Predictions of a model fitted to DFT for real and hypothetical materials:

We ran ML-r2SCAN+rVV10 on amorphous Cu68La27Ti5 oxide (remark: a learned potential made the glass) and found that its mass density (ρ) is 5.9 g/cc.
When melt-quenched amorphous yttrium titanium oxide (Ti/(Y+Ti) = 0.36) is calculated with ML-r2SCAN+rVV10 (remark: a learned potential made the glass), the mass density (ρ) is 4.8 g/cc.
When melt-quenched amorphous hafnium aluminum scandium oxide (Al/(Hf+Al+Sc) = 0.3, Sc/(Hf+Al+Sc) = 0.14) is calculated with ML-r2SCAN+rVV10 (remark: a learned potential made the glass), the mass density (ρ) is 7.3 g/cc.
When melt-quenched amorphous zirconium hafnium tantalum aluminum oxide (Hf/(Zr+Hf+Ta+Al) = 0.24, Ta/(Zr+Hf+Ta+Al) = 0.11, Al/(Zr+Hf+Ta+Al) = 0.05) is calculated with ML-r2SCAN+rVV10 (remark: a learned potential made the glass), the mass density (ρ) is 6.7 g/cc.